Machine-learning estimates, not calculations

Crystal; Symmetry; Case; Method; Remark; Result
In2O3 (diindium trioxide); Ia-3; diffusion of O-site C via O vacancies, bixbyite, q=+2; surrogate r2SCAN; -; migration barrier 1.78 eV
Ge (germanium); -; Cl–Co defect pair (Cl_i–Co_i); estimated HSE06; -; binding energy (Fermi level at the valence band maximum, > 0 is attractive) 0.07 eV
C (carbon); Fd-3m; Ag_i diffusion, diamond-cubic, q=+1; ML-estimated r2SCAN; -; migration barrier 3.93 eV
AlN (aluminium nitride); -; Na–Sn defect pair (Na_Al–Sn_Al); ML-HSE06; shallow levels aren't counted; trap level Et − Ev (0/-1) 1.28 eV
4H-carborundum; P63mc; Be–Bi defect pair (Be_Si–Bi_C); ML-estimated HSE06; -; binding energy ((Be_Si–Bi_C)^0 formed from Be_Si^-1 + Bi_C^+1, > 0 is attractive) 2.87 eV
AlAs; F-43m; Cd migration by the vacancy mechanism, zinc-blende, on Al's site, paired with a vacancy of Al, charge -4; surrogate HSE06; -; migration barrier 1.91 eV
CuAu-I ordered InGaAs2; P-4m2; Ge–H defect pair (Ge_In–H_i), long-range-ordered alloy; surrogate HSE06; -; binding energy ((Ge_In–H_i)^+2 formed from Ge_In^+1 + H_i^+1, > 0 is attractive) -0.23 eV
β-trisilicon tetranitride; -; Al–O defect pair (Al_Si–O_N); ML-predicted HSE06; -; binding energy ((Al_Si–O_N)^0 formed from Al_Si^-1 + O_N^+1, > 0 is attractive) 1.3 eV